Task: estimate the ML-DD-RSH-CAM result for F incorporated on the Te sublattice in Ag2ZnSiTe4 (space group #82) (remark: further charges may be stable).
Answer: E(0/-) - E_VBM 1.2 eV